Estimated by a model fitted to DFT

tetragonal AlGaAs2 (001) [zincblende (100)] on a tetragonal Cu2ZnSnS4 (100) substrate | ML-r2SCAN+rVV10 | work of separation 1.04 J/m2
cubic SmRh (111) on a cubic CsAu (110) substrate | ML-r2SCAN+rVV10 (remark: this method failed a lab check: work of separation) | work of separation 1.23 J/m2
C2/m Ni3Sn4(001) on Cmcm SnSe(111) | ML-r2SCAN+rVV10 (remark: this method failed a lab check: work of separation) | work of separation 1.01 J/m2
tetragonal TaO2 (100) on a cubic Pb (110) substrate | ML-r2SCAN+rVV10 | work of separation 0.41 J/m2
Fm-3m RbCl(100) on Fd-3m Y2Ti2O7(100) | ML-r2SCAN+rVV10 | work of separation 0.56 J/m2
TiN(001) on B-ended TiB2(0001) (aluminium diboride structure) | ML-r2SCAN+rVV10 (remark: this method has passed no lab check, and failed one on pairs that react) | work of separation 2.77 J/m2
monoclinic NdSe2 (100) on a cubic Li2O (111) substrate | ML-r2SCAN+rVV10 | work of separation 0.41 J/m2
hexagonal Ru (0001) on an orthorhombic YGe3 (010) substrate | ML-r2SCAN+rVV10 | work of separation 4.15 J/m2
orthorhombic BaAg2 (011) on an orthorhombic CuSe2 (010) substrate | ML-r2SCAN+rVV10 | work of separation 1.48 J/m2
hexagonal NbAu2 (10-11) on a cubic Pt (111) substrate | ML-r2SCAN+rVV10 | work of separation 4.1 J/m2
P63/mmc Co(10-10) on Fd-3m MgCu2(100) | ML-r2SCAN+rVV10 | work of separation 2.97 J/m2
trigonal Ti3O (10-10) on a cubic GdSb (100) substrate | ML-r2SCAN+rVV10 | work of separation 2.63 J/m2